Crystal  Theory  Remark  Density [g/cm³]
amorphous Sb44Ge19Sn9Se28  ML-r²SCAN+rVV10  a learned potential made the glass  5.67